Wherever a method is named below, the value is a machine-learned estimate of what it would give, not a calculation or measurement. Some random noise has been added.

This section concerns a layer of Bi(0001) on a substrate of MgB-ended MgB2(10-14) (aluminium diboride structure) with C at an areal density of 11.7 nm^-2 sandwiched between them (remark: this method has passed no lab check, and failed one on pairs that react), whose relaxed work of adhesion in ML-estimated r2SCAN+rVV10 is about 0.6 J/m2.
For reference, the ML-estimated HSE06 defect binding energy (pair and separate parts all uncharged, positive means bound) for polar orthorhombic HfO2 containing Sn occupying one Hf site and Mg occupying one Hf site as nearest neighbours is 1.0 eV.
Using ML-estimated HSE06, we find that the incremental interstitial binding energy for the complex formed when an interstitial Ag atom joins the vacancy-centred As2V cluster in silicon (remark: all defects neutral) is 4.04 eV.
Based on ML-estimated r2SCAN+rVV10, the work of separation (relaxed, with the impurity staying on whichever surface gives the lower energy) for Zr(0001) on Sc2O3(110) (bixbyite structure) with 2.2 atoms of B per square nanometre where the two meet (remark: this method failed a lab check: a work of adhesion's change between two substrates) is estimated at 1.9 J/m2.
We report the ML-estimated r2SCAN interfacial dopant segregation energy for In on SiGe(001) with one Au atom in an interstitial position at the interface (remark: an idealized interface) as about -3.40 eV.
Estimated interfacial work of separation (both surfaces relaxed, impurity retained by the one that binds it more strongly) for the Nb(110)/polar orthorhombic hafnia-type ZrO2(100) boundary decorated with 13.0 atoms/nm² of O (remark: this method failed a lab check: a work of adhesion's change between two substrates) (ML-estimated r2SCAN+rVV10): 1.42 J/m2.
If you need the binding energy (separated minus paired, all defects neutral) for N at an interstitial site immediately neighbouring interstitial Cr in SiGe, ordered as zinc blende (the real alloy is random), ML-estimated HSE06 gives about 1.9 eV.
The ML-estimated HSE06 functional places the pair binding energy (neutral charge states, negative if unbound) for a pair of adjacent defects in SiGe (F-43m) comprising a single Na interstitial and one La atom in place of a host Si atom at 1.5 eV.
ML-estimated r2SCAN | the YRh/Si(111) heterointerface hosting an extra Ni atom between lattice sites (remark: an idealized interface) | segregation energy (dopant energy at the best interface site minus that inside the semiconductor) | -1.45 eV
Result for the defect in germanium made by adding one Ta atom in an interstitial position to the P2V complex, ML-estimated HSE06 level, sequential binding energy (energy with which the preformed neutral cluster holds one further neutral interstitial): about 3.5 eV.
If ML-estimated r2SCAN is used for the Rh2Ge/SiGe(001) heterointerface hosting the S_i defect (remark: an idealized interface), the resulting dopant segregation energy (positive if the dopant prefers the semiconductor interior to every interface site) is -2.8 eV.
For a layer of Sn(100) on a substrate of B-ended ScB2(0001) (aluminium diboride structure) with an amount of Zr equivalent to 1.08 ML sandwiched between them (remark: this method has passed no lab check, and failed one on pairs that react), the ML-estimated r2SCAN+rVV10 work of separation after relaxation is 3.2 J/m2.
